Surrogate-model predictions

1. bixbyite In2O3, one Cr atom in an interstitial position with an empty O lattice site as its nearest neighbour: ML-HSE06 (remark: shallow levels aren't counted) transition level above valence band (+2/+1) 2.38 eV
2. α-Al2O3, substitutional C on the O sublattice paired with Fe replacing an Al atom: ML-HSE06 pair binding energy for a Fermi level at the valence band's top -1.04 eV
3. polar orthorhombic HfO2, nearest-neighbour pair of a single H interstitial and Ca occupying one Hf site: surrogate HSE06 binding energy of the complex formed via Ca_Hf(-2) + H_i(+1) → Ca_Hf–H_i(-1) 0.65 eV
4. SrTiO3, diffusing Cl interstitials, q = +3, tetragonal: surrogate r2SCAN diffusion barrier 1.52 eV
5. rutile GeO2 (space group P42/mnm), Be_Ge-V_Ge complex: surrogate HSE06 (remark: shallow levels aren't counted) transition level above valence band (-1/-2) 1.73 eV
6. 4H-SiC, complex of In in place of one C atom and substitutional Na on the C sublattice: surrogate HSE06 binding energy associated with In_C(+1) + Na_C(+1) → In_C–Na_C(+2) 2.06 eV
7. bulk hexagonal BN, Cu_i-O_i complex: estimated HSE06 pair binding energy at total charge 0 2.87 eV
8. wurtzite GaN (space group P63mc), Lu substituting for Ga beside Be replacing a Ga atom: estimated HSE06 (remark: shallow levels aren't counted) transition level above valence band (0/-1) 0.54 eV
9. Y2O3 (space group Ia-3), migration of interstitial cadmium, bixbyite, charge +2: estimated r2SCAN hopping barrier for long-range diffusion 0.98 eV
10. Ge (space group Fd-3m), Si migration by the interstitial mechanism, diamond-cubic, charge 0: surrogate r2SCAN rate-limiting migration barrier 0.64 eV
11. diamond, -2 state of vacancy-mediated Mn_C (V_C partner): ML-estimated HSE06 kinetic barrier to long-range diffusion 7.03 eV
12. monoclinic ZrO2, nearest-neighbor pair of Ga substituting for O and a Cl_O substitution: surrogate HSE06 binding energy (positive if they attract) (Fermi level at mid-gap) 0.24 eV
13. β-Ga2O3, N on O's site next to Sc on Ga's site: surrogate HSE06 (remark: shallow levels aren't counted) 0/-1 thermodynamic level (from VBM) 2.42 eV
14. Al (space group Fm-3m), Cd_Al bound to a nearest-neighbour Al vacancy, fcc: ML-r2SCAN migration energy 0.8 eV
15. α-quartz SiO2 (space group P3221), complex of Y at a Si site and substitutional Zr on the Si sublattice: ML-estimated HSE06 pair binding energy (Y_Si(-1) + Zr_Si(0) → Y_Si–Zr_Si(-1)) -0.08 eV
16. diamond cubic Si (space group Fd-3m), Sb_Si substitution paired with interstitial Na: ML-estimated HSE06 (remark: shallow levels aren't counted) transition level for +2/0 relative to the VBM 0.98 eV
17. wurtzite AlN (space group P63mc), As on the N sublattice as a nearest neighbour of the Fe_Al substitutional defect: ML-predicted HSE06 binding energy (positive if they attract) (Fermi level at the conduction band's bottom) 0.52 eV
18. HfZrO4 (space group Pc), nearest-neighbor pair of an O_Zr substitution and Na replacing a Zr atom, an ordered alloy: ML-estimated HSE06 binding energy associated with Na_Zr(-3) + O_Zr(0) → Na_Zr–O_Zr(-3) 0.9 eV
19. molybdenite (MoS2) (space group P63/mmc), Hf_Mo-Se_S complex: surrogate HSE06 E_B (neutral) 0.06 eV
20. CdTe, diffusing N interstitials carrying total charge 0, zinc-blende: ML-HSE06 long-range migration barrier 0.94 eV
21. rutile (TiO2), Be at a site normally held by Ti with one W atom in place of a host Ti atom as its nearest neighbour: surrogate HSE06 pair binding energy at total charge 0 0.45 eV
22. LaAlO3 (space group R-3c), interstitial Pd atoms with charge +2, rhombohedral: surrogate r2SCAN kinetic barrier to long-range diffusion 2.24 eV